Surrogate-model predictions

Within surrogate r²SCAN, tantalum diffusing interstitially in 4H-SiC [P6_3mc] (+1 charge state) is found to have a migration barrier of 2.25 eV.